Learned estimates of DFT results

We ran ML-HSE on Zn6Ca9Si15B22 (Cmcm, orthorhombic) and found that its predicted band gap E_g is 0.1 eV. When ScO2 (Immm, orthorhombic) is calculated with ML-G0W0 from HSE06 with spin-orbit coupling, the predicted band gap E_g is 6.1 eV. When Ho6H6FeN3O2S (P-1) is calculated with ML-HSE (remark: 4f levels left out), the predicted band gap E_g is 2.5 eV. When NiHgSrF6 (C2, monoclinic) is calculated with ML-HSE, the predicted band gap E_g is 4.2 eV.